{"formula": "NaZnNO4", "sg": "P21/c", "case": "Na on Zn's site", "xc": "ML-HSE06", "remark": "further charges may be stable", "charge-state transition level (-/0) referenced to the VBM [eV]": 0.89}
{"formula": "trigonal MnAlSi", "sg": "P3212", "case": "Sb incorporated on the Si sublattice", "xc": "ML-r2SCAN with HSE06 band edges", "remark": "further charges may be stable", "charge-state transition level (-/0) referenced to the VBM [eV]": 1.24}
{"formula": "rhombohedral NaNdS2", "sg": "R-3m", "case": "N incorporated on the S sublattice", "xc": "ML-r2SCAN+rVV10 with HSE06 band edges", "remark": "further charges may be stable; 4f levels left out", "charge-state transition level (-/0) referenced to the VBM [eV]": 0.87}
{"formula": "tetragonal CuBSe2", "sg": "I-42d", "case": "As incorporated on the Se sublattice", "xc": "ML-HSE06", "remark": "further charges may be stable", "charge-state transition level (-/0) referenced to the VBM [eV]": 0.72}
{"formula": "Rb6Al10Bi2Te11S9", "sg": "P-1", "case": "Mg on Al's site", "xc": "ML-r2SCAN with HSE06 band edges", "remark": "further charges may be stable", "charge-state transition level (-/0) referenced to the VBM [eV]": 0.72}
{"formula": "tetragonal In2MoO6", "sg": "P42/mnm", "case": "Nb incorporated on the Mo sublattice", "xc": "ML-HSE06", "remark": "further charges may be stable", "charge-state transition level (-/0) referenced to the VBM [eV]": 0.68}
{"formula": "pyrite-type SiN2", "case": "S incorporated on the N sublattice", "xc": "ML-r2SCAN with HSE06 band edges", "remark": "further charges may be stable", "charge-state transition level (-/0) referenced to the VBM [eV]": 4.74}
{"formula": "PdP2", "sg": "C2/c", "case": "O on P's site", "xc": "ML-r2SCAN with HSE06 band edges", "remark": "further charges may be stable", "charge-state transition level (-/0) referenced to the VBM [eV]": 0.86}
{"formula": "beta-SrNH", "case": "vacancy on the H sublattice", "xc": "ML-r2SCAN with HSE06 band edges", "remark": "further charges may be stable", "charge-state transition level (-/0) referenced to the VBM [eV]": 1.06}
{"formula": "InGa3O6", "sg": "P-1", "case": "Mg on In's site", "xc": "ML-r2SCAN with HSE06 band edges", "remark": "further charges may be stable", "charge-state transition level (-/0) referenced to the VBM [eV]": 1.31}
{"formula": "hexagonal WN2", "sg": "P-6m2", "case": "O incorporated on the N sublattice", "xc": "ML-HSE06", "remark": "further charges may be stable", "charge-state transition level (-/0) referenced to the VBM [eV]": 1.45}
{"formula": "tetragonal BeZnTe2", "sg": "P-4m2", "case": "Li incorporated on the Be sublattice", "xc": "ML-HSE06", "remark": "further charges may be stable", "charge-state transition level (-/0) referenced to the VBM [eV]": 0.03}
{"formula": "InAl2Sb3", "sg": "Cc", "case": "Sb on Al's site", "xc": "ML-r2SCAN+rVV10 with HSE06 band edges", "remark": "further charges may be stable", "charge-state transition level (-/0) referenced to the VBM [eV]": 1.48}
{"formula": "trigonal BaCu2GeSe4", "sg": "P3121", "case": "Y incorporated on the Se sublattice", "xc": "ML-DD-RSH-CAM", "remark": "further charges may be stable", "charge-state transition level (-/0) referenced to the VBM [eV]": 1.68}
{"formula": "ZnS", "sg": "F-43m", "case": "Li on Zn's site", "xc": "ML-r2SCAN with HSE06 band edges", "remark": "further charges may be stable", "charge-state transition level (-/0) referenced to the VBM [eV]": 0.25}
{"formula": "rhombohedral Bi14Te13S8", "sg": "R-3", "case": "vacancy on the Bi sublattice", "xc": "ML-r2SCAN with HSE06 band edges", "remark": "further charges may be stable", "charge-state transition level (-/0) referenced to the VBM [eV]": 0.12}
{"formula": "cubic Cd3ZnTe4", "sg": "P-43m", "case": "Li incorporated on the Zn sublattice", "xc": "ML-HSE06", "remark": "further charges may be stable", "charge-state transition level (-/0) referenced to the VBM [eV]": 0.06}
{"formula": "tetragonal Cu2HgSiSe4", "sg": "I-42m", "case": "Al incorporated on the Si sublattice", "xc": "ML-HSE06", "remark": "further charges may be stable", "charge-state transition level (-/0) referenced to the VBM [eV]": 0.05}
{"formula": "rhombohedral B", "sg": "R-3m", "case": "B vacancy", "xc": "ML-r2SCAN with HSE06 band edges", "remark": "further charges may be stable", "charge-state transition level (-/0) referenced to the VBM [eV]": 0.64}
{"formula": "orthorhombic Ta2Os3Se8", "sg": "Pbam", "case": "Os on the Ta site", "xc": "ML-r2SCAN with HSE06 band edges", "remark": "further charges may be stable", "charge-state transition level (-/0) referenced to the VBM [eV]": 0.83}
{"formula": "monoclinic KGaCr2O8", "sg": "C2/m", "case": "interstitial O", "xc": "ML-HSE06", "remark": "further charges may be stable", "charge-state transition level (-/0) referenced to the VBM [eV]": 3.16}
{"formula": "CdTe", "sg": "F-43m", "case": "N on Te's site", "xc": "ML-HSE06", "remark": "further charges may be stable", "charge-state transition level (-/0) referenced to the VBM [eV]": 0.07}
{"formula": "CaCN2", "sg": "R-3m", "case": "S on N's site", "xc": "ML-r2SCAN with HSE06 band edges", "remark": "further charges may be stable", "charge-state transition level (-/0) referenced to the VBM [eV]": 2.86}
{"formula": "tetragonal SrZnPF", "sg": "P4/nmm", "case": "Li incorporated on the Zn sublattice", "xc": "ML-r2SCAN with HSE06 band edges", "remark": "further charges may be stable", "charge-state transition level (-/0) referenced to the VBM [eV]": 0.04}